Surrogate-model predictions

Ca₄As₂O (001)/Cu₂O (110) stack by ML-estimated r²SCAN+rVV10 => work per unit area to separate the interface into two free surfaces 2 J/m^2
Pnma Ni3B(010) on I-42d MgGeP2(101) by ML-estimated r²SCAN+rVV10 (remark: this method failed a lab check: work of separation) => work per unit area to separate the interface into two free surfaces 3.6 J/m^2
Pd (100)/CuRhO₂ (10-14) stack by ML-estimated r²SCAN+rVV10 (remark: this method failed a lab check: work of separation) => work per unit area to separate the interface into two free surfaces 2.2 J/m^2
BaTiF₆ (10-10)/CaZnF₄ (001) stack by ML-estimated r²SCAN+rVV10 => work per unit area to separate the interface into two free surfaces 0.7 J/m^2